Predictions of a model fitted to DFT for known or invented materials:

With ML-r2SCAN, we obtain for hexagonal AuCuIrMg₃Y₃ in P6̄ a resistivity times mean free path along best axis of 9 ×10⁻¹⁶ Ω m².
Calculations on rhombohedral Cr₂GeN in R3̄m with ML-r2SCAN yield a transverse sound speed of 3.3 km/s.